crystal  theory  remark  estimated Tauc gap [eV]
a-Hf<sub>0.46</sub>Te<sub>0.33</sub>Sb<sub>0.21</sub>  ML-r2SCAN with HSE06's shift  a learned potential made the glass; this method failed a lab check  1.83
a-Pb<sub>0.51</sub>La<sub>0.23</sub>Si<sub>0.22</sub>Ti<sub>0.04</sub>O<sub>1.38</sub>  ML-r2SCAN with HSE06's shift  a learned potential made the glass; this method failed a lab check  3.20
a-La<sub>0.7</sub>Ta<sub>0.24</sub>Ti<sub>0.06</sub>O<sub>1.77</sub>  ML-r2SCAN with HSE06's shift  a learned potential made the glass; this method failed a lab check  4.94
a-Ge<sub>0.42</sub>Te<sub>0.34</sub>S<sub>0.24</sub>  ML-r2SCAN with HSE06's shift  a learned potential made the glass; this method failed a lab check  0.60